Estimates for ideal, clean interfaces

Formula & Theory & Ideal work of separation (W$_{sep}$) [J m-2] \\
\hline
I4/mcm Ba3SiO5(112) on Fm-3m BaF2(110) & ML-r2SCAN+rVV10 & 0.77 \\